Estimates for ideal, clean interfaces

Compound, Theory, Remark, Work of separation [J/m²]
orthorhombic CaBr2(010) covered by hexagonal Co(0001), ML-estimated r2SCAN+rVV10, this method failed a lab check: work of separation, 0.68
Zn(0001)–CaTiO3(001) (orthorhombic perovskite type) interface, ML-estimated r2SCAN+rVV10, this method failed a lab check: a work of adhesion's change between two substrates, 0.63
rhombohedral Al4C3(0001) covered by hexagonal InGaO3(0001), ML-estimated r2SCAN+rVV10, -, 1.26
P63/mmc V2AlC(0001) on P63/mmc Ho(10-10), ML-estimated r2SCAN+rVV10, -, 3.55